Estimates for ideal, clean interfaces

formula & functional & work per unit area to separate the interface into two free surfaces [J m-2] \\
\hline
trigonal Sc$_{2}$C(0001) grown on fcc Th(110) & ML-predicted r2SCAN+rVV10 & 1.95 \\
P63/mmc Tm(10-11) on P63/mmc Be(0001) & ML-predicted r2SCAN+rVV10 & 3.07 \\
rhombohedral BaTiF$_{6}$(01$\bar{1}$2) grown on monoclinic HfS$_{3}$(001) & ML-predicted r2SCAN+rVV10 & 0.22 \\
Fm-3m TbN(100) on Pm-3m CsPbCl3(100) & ML-predicted r2SCAN+rVV10 & 0.69 \\